Estimates from a network trained on simulations (not simulated directly).

We ran ML-r2SCAN+rVV10 on monoclinic Cs₃LaSb₂Te₆ (#12) and found that its average electron effective mass is 0.4 m_e.

We ran ML-DFT (r2SCAN) on tetragonal AcRu₂Si₂ (#139) and found that its formation energy from the elements is -0.9 eV per atom.